Source of all values: a machine-learned model estimating the named method's output, not calculations or measurements. Some random noise has been added.

Our ML-predicted r2SCAN estimate of the interface segregation energy for the Se_Si substitutional defect at the Si(110) face beneath a layer of Sc3RuC4 (remark: an idealized interface) is about -2.6 eV.
Evaluating the segregation energy (negative when the best interface site is more stable than a site inside the semiconductor) for substitutional Se on the Si site at the interface between CoSi2 and SiGe(001) (remark: an idealized interface) with ML-predicted r2SCAN gives -2.1 eV.
The ML-predicted r2SCAN functional places the segregation energy per dopant atom for one Hf atom in an interstitial position at an interface site in the Sr (fcc)/Si(110) stack (remark: an idealized interface) at -1.6 eV.
Question: For interstitial Ni at the interface between VSi2 (CrSi2 type) and SiGe(001) (remark: an idealized interface), what is the solute segregation energy (energy with the dopant at its preferred interface site less that with it in the semiconductor) in ML-predicted r2SCAN? Answer: -1.70 eV.
In this work, the interfacial segregation energy for interstitial Cl at an interface site in the HfSi2/SiGe(001) stack (remark: an idealized interface) at the ML-predicted r2SCAN level is -3.9 eV.
